# Machine-learning estimates (not calculations)

Compound & Symmetry & Theory & Electrical resistivity at 300 K [μΩ·cm] \\
\hline
Ca8Ag2Ga & C2/m & ML-DFT (r2SCAN) & 49 \\